Read every value below as a machine-learned estimate of what the stated method would give, not as a calculation or measurement. Some random noise has been added.

The value we adopt for the ML-HSE binding energy of the complex (> 0 is attractive) for neutral pair from neutral constituents of Sr on W's site next to interstitial Zn in 2H-WS2 (P63/mmc) is 2.2 eV.
With exchange and correlation described by ML-HSE, the interstitial trapping energy for the Mn interstitial bound to a dopant-vacancy complex of composition S2V in Si-I (remark: all defects neutral) is 1.9 eV.
For the Ge_Si substitutional defect located at the Si(110)/Zn (hcp) boundary (remark: an idealized interface), we find the ML-r²SCAN energy of segregation (dopant at the optimal interface site minus dopant in the semiconductor) to be 0.22 eV.
Based on ML-HSE, the binding energy of the complex (positive means attraction) for neutral pair from neutral constituents for the (Cd_In–H_i) defect complex in indium phosphide InP is estimated at 1.8 eV.
The predicted segregation energy per atom (most stable interface position minus a position inside the semiconductor) for interstitial Au at the interface between La and Si(100) (remark: an idealized interface), using ML-r²SCAN, is -2.9 eV.
Checked the ML-r2SCAN+rVV10 relaxed work of adhesion for an overlayer of CuAu(101) on Zr-terminated aluminium diboride-type ZrB2(0001) with F at a dose of 9.0e14 cm^-2 at the buried interface (remark: this method has passed no lab check, and failed one on pairs that react) and got 0.6 J/m^2.
The ML-HSE prediction for the interstitial binding energy (relative to the existing neutral cluster and a distant neutral interstitial, positive if bound) of interstitial Co bound to a vacancy with one Ga on neighbouring lattice sites in diamond-cubic Ge (Fd-3m) is 3.03 eV.
The short answer is that the ML-r²SCAN bulk-to-interface transfer energy (dopant energy at the best interface site minus that in the semiconductor) for the Se_Si substitutional defect at the interface of Si(110) with an overlayer of ScRh3 (remark: an idealized interface) is -2.4 eV.
Turning to the Al_i defect at the plane of contact between MnSi and SiGe(100) (remark: an idealized interface), the ML-r²SCAN segregation energy per atom (most stable interface position minus a position inside the semiconductor) amounts to -2.0 eV.
Question: For a N interstitial neighboring a N interstitial in diamond cubic Si, what is the pair binding energy for neutral defects (positive if bound) in ML-HSE? Answer: 1.1 eV.
With the ML-HSE functional, the total binding energy (fully separated minus clustered, neutral charge states throughout) for a vacancy whose nearest neighbours include three As and one Se in diamond-cubic germanium works out to about 7.1 eV.
In the case of H at an interstitial site at the interface that Ge(100) forms with RhSi (FeSi type) (remark: an idealized interface), the segregation energy (negative when the best interface site is more stable than a site inside the semiconductor) from ML-r²SCAN is -1.0 eV.
ML-HSE predicts the binding energy (positive if they attract) (between neutral defects) for a Sb–P defect pair (Sb_{Si}–P_{Si}) in silicon to be about 0.1 eV.
